ML estimates for real and hypothetical materials:

ML-r2SCAN+rVV10 gives I4/mcm TiSb<sub>2</sub>(110) on top of R-3c Al<sub>2</sub>O<sub>3</sub>(0001) (remark: this method failed a lab check) an ideal work of separation of 0.9 J/m2.
ML-r2SCAN+rVV10 predicts that Cmcm YGe3(010) on P6/mmm LaZn5(10-10) (remark: this method failed a lab check) has an ideal work of separation of 2.8 J/m2.
ML-r2SCAN+rVV10 gives C2/c SrAl4O7(100) on P42/ncm AuI(001) (remark: this method failed a lab check) an ideal work of separation of 0.3 J/m2.
ML-r2SCAN+rVV10 predicts that Im-3m Ta(110) on top of Fm-3m LiBr(100) (remark: this method failed a lab check) has an ideal work of separation of 0.5 J/m2.
ML-r2SCAN+rVV10 gives Pm-3m TiRe(111) on top of R-3c ScBO<sub>3</sub>(10-11) (remark: this method failed a lab check) an ideal work of separation of 1.5 J/m2.
ML-r2SCAN+rVV10 gives Fm-3m MgO(100) on top of Fm-3m Na<sub>2</sub>S(110) (remark: this method failed a lab check) an ideal work of separation of 0.4 J/m2.
ML-r2SCAN+rVV10 gives Pnma Ca<sub>2</sub>GeO<sub>4</sub>(010) on top of P3<sub>1</sub>21 GaPO<sub>4</sub>(10-10) (remark: this method failed a lab check) an ideal work of separation of 1.4 J/m2.
ML-r2SCAN+rVV10 predicts that I4/mcm W5Si3(110) on P63/mmc Zn(0001) (remark: this method failed a lab check) has an ideal work of separation of 2.7 J/m2.
ML-r2SCAN+rVV10 predicts that Cmc2<sub>1</sub> Rb<sub>2</sub>Se<sub>3</sub>(110) on top of P6<sub>3</sub>/mmc WS<sub>2</sub>(0001) (remark: this method failed a lab check) has an ideal work of separation of 0.2 J/m2.
ML-r2SCAN+rVV10 predicts that Fm-3m ZrN(100) on top of R-3m B<sub>6</sub>As(10-11) (remark: this method failed a lab check) has an ideal work of separation of 2.1 J/m2.
ML-r2SCAN+rVV10 gives R-3m KPrO2(10-14) on P-3m1 La2O3(0001) (remark: this method failed a lab check) an ideal work of separation of 0.8 J/m2.
ML-r2SCAN+rVV10 predicts that P6<sub>3</sub>/mmc Nb<sub>2</sub>AlC(0001) on top of P4<sub>2</sub>/mnm GeO<sub>2</sub>(101) (remark: this method failed a lab check) has an ideal work of separation of 4.4 J/m2.